Surrogate-model predictions

compound  symmetry  system  functional  remark  result
wurtzite ZnO  -  first-neighbour pair formed by an interstitial C atom and N at a site normally held by O  estimated HSE06  shallow levels aren't counted  +2/+1 level relative to the VBM 0.34 eV
wurtzite GaN  -  nearest-neighbor pair of an extra, interstitial N atom and a Te atom occupying a N site  surrogate HSE06  -  binding energy (positive if they attract) (Fermi level at mid-gap) -0.75 eV
β-Ga2O3  C2/m  substitutional Ta on the Ga site with Li on the Ga sublattice as its nearest neighbour  ML-HSE06  shallow levels aren't counted  distance of the +2/+1 level below the conduction band 3.6 eV
bulk 2H-WSe2  -  Te_Se substitutional defect with Ti substituting for W as its nearest neighbour  ML-predicted HSE06  shallow levels aren't counted  0/-1 ionization level above the VBM 0.25 eV
SiO2  P3221  migration of interstitial H, α-quartz, charge +1  surrogate r2SCAN  -  rate-limiting migration barrier 0.54 eV
HfZrO4  Pc  K on Zr's site next to Mn on Zr's site, an ordered alloy  estimated HSE06  -  defect-pair binding energy for K_Zr(-3) + Mn_Zr(-3) → K_Zr–Mn_Zr(-6) -1.06 eV
monoclinic ZrO2  -  nearest-neighbor pair of a missing oxygen atom and manganese in place of one zirconium atom  ML-estimated HSE06  shallow levels aren't counted  transition level above valence band (+2/+1) 1.37 eV
fluorite CaF2  -  C on Ca's site next to interstitial F  surrogate HSE06  -  complex binding energy for total charge -5 -0.74 eV
InGaZnO4  P2/m  Al migration by the interstitial mechanism, ordered crystalline, charge +1  ML-predicted r2SCAN  -  migration enthalpy 1.16 eV
4H-SiC  -  Al on the Si site next to I substituting for C  ML-estimated HSE06  shallow levels aren't counted  thermodynamic charge transition level (+1/0) from the valence band 2.41 eV
HfO2  Pca21  complex of scandium replacing a hafnium atom and a Si_Hf substitution  ML-estimated HSE06  -  charge-conserving binding energy for Sc_Hf(0) + Si_Hf(+1) → Sc_Hf–Si_Hf(+1) 0.37 eV
C  Fd-3m  migration of interstitial Ga, diamond-cubic, charge -1  estimated r2SCAN  -  long-range migration barrier 4.3 eV
2H-WS2  P63/mmc  C_i-Na_i complex  ML-estimated HSE06  -  complex binding energy for total charge -1 1.58 eV
zinc-blende GaP  F-43m  Hf on the Ga sublattice next to Hf on the Ga sublattice  ML-HSE06  shallow levels aren't counted  transition level above valence band (+2/+1) 2.1 eV
ZrSiO4  -  diffusing In interstitials with charge +1, zircon-type  ML-HSE06  -  migration enthalpy 0.19 eV
Ge  Fd-3m  interstitial Au diffusion, diamond-cubic, charge +1  estimated r2SCAN  -  activation energy for migration 0.2 eV
α-Al2O3  -  lithium replacing an aluminum atom paired with titanium at an aluminum site  ML-predicted HSE06  -  binding energy (positive if they attract) (Li_Al(-2) + Ti_Al(+1) → Li_Al–Ti_Al(-1)) 1.31 eV
hcp Ru  -  vacancy-assisted Cl on Ru sites (with V_Ru)  ML-estimated r2SCAN  -  diffusion barrier 1.82 eV
wurtzite BeO  P63mc  vacancy left by a missing O atom immediately neighbouring an interstitial Co atom  ML-HSE06  -  binding energy of the complex formed via v_O(-2) + Co_i(-1) → v_O–Co_i(-3) 3.6 eV
wurtzite AlN  -  nearest-neighbor pair of a C_i interstitial and a Ga_Al substitution  surrogate HSE06  shallow levels aren't counted  ε(0/-1) above the valence band maximum 3.63 eV
cubic Y2O3  Ia-3  interstitial Cu atom in the first coordination shell of the V_O defect  ML-HSE06  shallow levels aren't counted  position of the +3/+2 level above the VBM 2.74 eV
h-BN  P63/mmc  complex of copper on the boron site and nitrogen at a boron site  surrogate HSE06  shallow levels aren't counted  E(0/-1) − E_VBM 2.47 eV
zinc-blende InP  -  Si_In-C_i pair  ML-estimated HSE06  -  binding energy for Si_In(+1) + C_i(+2) → Si_In–C_i(+3) -0.1 eV
In2O3  Ia-3  Te on the O site paired with a O vacancy in the +2 charge state, bixbyite  ML-estimated HSE06  -  migration enthalpy 2.71 eV